Estimates from a network trained on simulations for real and hypothetical materials (not simulated directly).

With ML-r2SCAN+rVV10, we obtain for a (11-20) slab of HgCdTeS (space group R3m) an ionization potential of 5.38 eV. With ML-r2SCAN+D4, we obtain for a (0001) slab of As<sub>2</sub>S<sub>3</sub> (diarsenic trisulfide) (space group R-3m) an ionization potential of 5.88 eV.